According to ML-r2SCAN+rVV10, PtTe2/single-layer SnS has a unrelaxed work of separation of 0.4 J/m².
According to ML-r2SCAN+rVV10, the (11-22) facet of Ti2GaS4 (space group P-6m2) has a work function of 4.9 eV.
According to ML-r2SCAN, Pt3Te2 (space group Cmcm) has a bulk modulus of 133 GPa.
At the ML-r2SCAN+U level, CdTiO4 (space group C2/m) shows a mean electron mass of 1.8 m_e.
At the ML-r2SCAN and r2SCAN+rVV10 level, ordered Mg0.25Zn0.75As (space group P21) shows a static permittivity of 20.
According to ML-HSE06+SOC, InAlP (In fraction 0.125)/In0.125Ga0.875As0.125Sb0.875 (substrate: GaAs(001)) (remark: this method failed a lab check) has an electron barrier from the first layer into the second of 0.3 eV.
According to ML-r2SCAN, RbFrTeF6 (space group P3) has a mean electron mass of 2.4 m_e.
At the ML-HSE06 level, sulfur incorporated on the fluorine sublattice in ordered Ga0.5Al0.5F3 (space group R-3) (remark: further charges may be stable) shows a transition level above valence band (0/-1) of 6.1 eV.
According to ML-r2SCAN, the (221) facet of Al2Hf3 (space group P4/mbm) has a surface energy of 2.1 J/m2.
According to ML-r2SCAN, Sb3Cu4As4O2 (space group I4/mmm) has a plasma frequency of 3.6 eV.
At the ML-r2SCAN+rVV10 level, Nb4NiSr23O32 (space group P1) shows a predicted band gap of 0.5 eV.
At the ML-r2SCAN level, PtBaO3 (space group P63cm) shows an energy of formation of -1.8 eV/atom.